Estimates for ideal, clean interfaces

According to ML-predicted r2SCAN+rVV10, LaS(100)/MgAl₂O₄(100) (remark: this method failed a lab check: work of separation) has an interfacial work of separation of 2.05 J/m2.
At the ML-predicted r2SCAN+rVV10 level, Ta(110)/BaI₂(001) (remark: this method failed a lab check: work of separation) shows an interfacial work of separation of 0.75 J/m2.
According to ML-predicted r2SCAN+rVV10, YGa₂(112̄0)/Pt₂Si(101) has an interfacial work of separation of 3.04 J/m2.
According to ML-predicted r2SCAN+rVV10, R-3m SrZrN2(10-14) on P213 RuGe(100) has an interfacial work of separation of 1.94 J/m2.
At the ML-predicted r2SCAN+rVV10 level, Cs(110)/BaZrO₃(110) (remark: this method failed a lab check: work of separation) shows an interfacial work of separation of 0.44 J/m2.
At the ML-predicted r2SCAN+rVV10 level, CaZrO₃(010)/K₂MgH₄(001) shows an interfacial work of separation of 1.39 J/m2.
At the ML-predicted r2SCAN+rVV10 level, Ti₂GaN(0001)/InGaP₂(112) [zincblende (110)] (remark: this method failed a lab check: work of separation) shows an interfacial work of separation of 3.2 J/m2.
At the ML-predicted r2SCAN+rVV10 level, AlInAs₂(100) [zincblende (110)]/AlInP₂(100) [zincblende (110)] shows an interfacial work of separation of 2.09 J/m2.
At the ML-predicted r2SCAN+rVV10 level, TiO₂(100) (P4₂/mnm)/ZnO₂H₂(010) shows an interfacial work of separation of 1.23 J/m2.
According to ML-predicted r2SCAN+rVV10, Yb(100)/Pt(111) has an interfacial work of separation of 3.96 J/m2.
According to ML-predicted r2SCAN+rVV10, the LiNbO₃(112̄0)/Ba(110) interface (remark: this method failed a lab check: a work of adhesion's change between two substrates) has an interfacial work of separation of 1.48 J/m2.
At the ML-predicted r2SCAN+rVV10 level, the LiAlO₂(100)/CuZn(110) interface (remark: this method failed a lab check: a work of adhesion's change between two substrates) shows an interfacial work of separation of 0.52 J/m2.
According to ML-predicted r2SCAN+rVV10, ScAl₃(111)/Cu₂O(111) (remark: this method failed a lab check: work of separation) has an interfacial work of separation of 3.76 J/m2.
According to ML-predicted r2SCAN+rVV10, Ba₂ZrS₄(101)/RbBr(100) has an interfacial work of separation of 0.3 J/m2.
According to ML-predicted r2SCAN+rVV10, SrIn₂O₄(001)/SrTe(100) has an interfacial work of separation of 0.85 J/m2.
At the ML-predicted r2SCAN+rVV10 level, I41/amd Sn(100) on P63/mmc Ti2GaN(10-10) shows an interfacial work of separation of 1.51 J/m2.